Machine-learning estimates for real and hypothetical materials (not first-principles results):

Q: What does ML-r2SCAN give for Rb2TlLaF8 (space group P2/m)?
A: The hole mass is 10 m_e.

Q: What does ML-r²SCAN+rVV10 give for a (11-2) slab of C14H10Li2O6 (space group P21/c) (from the bulk band edges)?
A: The ionization potential is 5.9 eV.

Q: What does ML-HSE06+SOC give for the junction between AlxGa1−xP (x = 0.8125) and InxAl1−xP (x = 0.0625) grown on AlAs0.625P0.375(001) (remark: this method failed a lab check)?
A: The hole barrier from the first layer into the second is 0.1 eV.

Q: What does ML-r²SCAN+rVV10 with HSE06 band edges give for the SnTe(100) (Fm-3m)/PbSe(100) (Fm-3m) interface?
A: The valence offset (film less substrate) is 0.7 eV.

Task: estimate the ML-r2SCAN result for Cr as a dilute alloying solute in Zr (space group P6/mmm).
Answer: heat of solution from its element 0.8 eV

Q: What does ML-r2SCAN give for silicon aluminum yttrium oxynitride glass (Al/(Si+Al+Y) = 0.33, Y/(Si+Al+Y) = 0.13, N/(N+O) = 0.06) (remark: a learned potential made the glass)?
A: The estimated gap with tail states is 4.1 eV.

Q: What does ML-HSE06+SOC give for In0.1875Ga0.8125As0.6875Sb0.3125/In0.75Ga0.25P on InP(110) (remark: this method failed a lab check)?
A: The hole barrier from the first layer into the second is 0.7 eV.

Task: estimate the ML-r²SCAN+rVV10 result for a neutral P vacancy in In4AsP3 (space group Amm2) (P-rich).
Answer: formation energy 2.9 eV

Q: What does ML-r2SCAN give for a (010) slab of TlCrSnSeS3 (space group Pmm2)?
A: The ionization potential is 4.6 eV.

Q: What does ML-r2SCAN give for Ge2B2O5 (space group P-3m1)?
A: The bulk modulus is 38 GPa.

Q: What does ML-HSE06+SOC give for the junction between Si1−xGex (x = 0.1875) and Si1−xGex (x = 0.46875) grown on Si0.8125Ge0.1875(001) (remark: this method failed a lab check)?
A: The hole barrier from the first layer into the second is -0.3 eV.

Q: What does ML-r²SCAN+rVV10 with HSE06 band edges give for the Ba3Nb2O8(01-12) (R-3m)/Sr4As2O(101) (I4/mmm) interface?
A: The valence offset (film less substrate) is -4.0 eV.